Learned estimates of DFT results for possibly hypothetical materials (not first-principles results):

Crystal & Symmetry & System & Method & Result \\
\hline
NZP-type CaZr$_4$(PO$_4$)$_6$ & - & (11$\bar{2}$0) facet, from the bulk band edges & ML-HSE06 hybrid DFT & ionization potential (IP) 9.31 eV \\
Ti in Au at 850 K & - & - & ML-r2SCAN meta-GGA & grain boundary segregation free energy -0.12 eV \\
MnGa$_2$WO$_8$ & R$\bar{3}$ & - & ML-r2SCAN+U & electron effective mass m* 2.57 m_0 \\
In2Pd2O7 & C2/m & (001) surface & ML-RPBE & O adsorption energy (RPBE) 3.23 eV \\